Task: estimate the ML-r2SCAN meta-GGA result for a (110) slab of TiCuSn (Ama2).
Answer: surface formation energy 1.32 J/m^2